A fitted model's guesses (not calculations):

Formula & Space group & Method & Bandwidth of hyperbolic dispersion [eV] \\
\hline
tetragonal La4YTe5 & P4/mmm & ML-r2SCAN+rVV10 & 0.00 \\
triclinic HfAl12In3 & P1 & ML-DFT-r2SCAN & 0.00 \\
Ca3Sr2Nb2 & C2/m & ML-DFT-r2SCAN & 0.00 \\
monoclinic Y2Si7Zn3 & P2/m & ML-DFT-r2SCAN & 0.00 \\
tetragonal In2Tl5Sn & I4_1/acd & ML-DFT-r2SCAN & 0.00 \\
rhombohedral YHf3Sc8Ga4 & R-3m & ML-DFT-r2SCAN & 0.00 \\
orthorhombic Zr6TaZn5 & Immm & ML-DFT-r2SCAN & 0.00 \\
monoclinic Mg8Cu2Pd & C2/m & ML-DFT-r2SCAN & 0.00 \\
Sc2NbAl7Ni2Ru2 & P4/nmm & ML-DFT-r2SCAN & 0.00 \\
Ta2AlH3Pd9 & I4mm & ML-DFT-r2SCAN & 0.00 \\
orthorhombic Zr3PdSb7 & Pnma & ML-DFT-r2SCAN & 0.00 \\
trigonal NaTi6B10Sb2 & P-3m1 & ML-r2SCAN+rVV10 & 0.00 \\
tetragonal Ca4Zn2Pd7Au7 & P4/m & ML-DFT-r2SCAN & 0.00 \\
rhombohedral Ba2La9Zn4Ni21Pd12 & R-3m & ML-DFT-r2SCAN & 0.00 \\
tetragonal Zr2Zn5Ir2Pd & P-4m2 & ML-DFT-r2SCAN & 0.00 \\
monoclinic V4NbPt & C2/m & ML-DFT-r2SCAN & 0.00 \\